At the ML-r²SCAN+rVV10 level, C15 LaIr2 shows a plasma energy ħω_p of 2.44 eV. According to ML-r²SCAN+rVV10, Ag3 Ba2 Ca1 In4 (#115) has a plasma energy ħω_p of 3.62 eV. At the ML-r2SCAN level, CaPd8Cu4 (I4/mmm) shows a plasma energy ħω_p of 3.78 eV. At the ML-r²SCAN+rVV10 level, Ag1 Cu1 Ga1 Se4 Zn1 (#82) shows a plasma energy ħω_p of 2.48 eV. At the ML-r2SCAN level, C1 Cr2 Rh6 (#225) shows a plasma energy ħω_p of 5.08 eV. According to ML-r2SCAN, LaHfPd6 (P4/mmm) has a plasma energy ħω_p of 3.76 eV. According to ML-r2SCAN, Sc2Fe2C3 (C2/m) has a plasma energy ħω_p of 2.02 eV. According to ML-r2SCAN, NiPd3As8 (R-3) has a plasma energy ħω_p of 2.56 eV. At the ML-r2SCAN level, Ti2B9Sb (P4/mmm) shows a plasma energy ħω_p of 3.92 eV. At the ML-r2SCAN level, Ga6Ti5Zn (Cmmm) shows a plasma energy ħω_p of 3.69 eV. According to ML-r²SCAN+rVV10, from the Fermi surface, Au3Tl2S2 (I213) has a mean plasma frequency of 2.66 eV. At the ML-r2SCAN level, Au12 Fe5 Pt18 Tm5 (#217) shows a plasma energy ħω_p of 2.63 eV. At the ML-r²SCAN, from the Fermi surface level, Hf1 Pd2 Zn1 (#225) shows a mean plasma frequency of 5.97 eV. At the ML-r2SCAN level, Ag1 In2 Mg4 Sr1 (#166) shows a plasma energy ħω_p of 4.30 eV. According to ML-r2SCAN, Co9 Nb4 Si1 Y2 (#164) has a plasma energy ħω_p of 1.83 eV. According to ML-r2SCAN, Ir2 Mg3 Rh1 Y3 (#189) has a plasma energy ħω_p of 3.18 eV.